Neural-network predictions for known or invented materials (not first-principles results)

ML-r²SCAN gives CuGa2 on diamond(110) an interfacial energy γ of 3.70 J/m².

ML-r²SCAN predicts that Eu/CdTe(001) has an interfacial energy γ of -4.04 J/m².

ML-r²SCAN predicts that VSi2/H-terminated diamond(001) has an interfacial energy γ of 2.35 J/m².

ML-r²SCAN gives Y2Au/β-Ga2O3(001) an interfacial energy γ of -5.14 J/m².

ML-r²SCAN gives MgRh on GaAs(001) an interfacial energy γ of 0.23 J/m².

ML-r²SCAN predicts that MoNi4/Ge(111) has an interfacial energy γ of 0.22 J/m².

ML-r²SCAN predicts that Ni5Ga3/AlN(000-1) has an interfacial energy γ of 2.12 J/m².

ML-r²SCAN gives ErH2 on GaN(0001) an interfacial energy γ of 0.79 J/m².

ML-r²SCAN gives ZrZn/CdSe(0001) an interfacial energy γ of -0.43 J/m².

ML-r²SCAN gives Re on H-terminated diamond(111) an interfacial energy γ of 2.12 J/m².

ML-r²SCAN gives YAu on O-terminated diamond(111) an interfacial energy γ of -5.93 J/m².

ML-r²SCAN predicts that ZrSi/diamond(110) has an interfacial energy γ of 3.82 J/m².

ML-r²SCAN predicts that HfPd3/BAs(001) has an interfacial energy γ of 1.27 J/m².

ML-r²SCAN gives Ti3Cu4 on 4H-SiC(0001) an interfacial energy γ of 1.10 J/m².

ML-r²SCAN predicts that Cu2Sb on 6H-SiC(0001) has an interfacial energy γ of 1.65 J/m².

ML-r²SCAN predicts that Nb3Au2/Ga2AsP(001) has an interfacial energy γ of 0.42 J/m².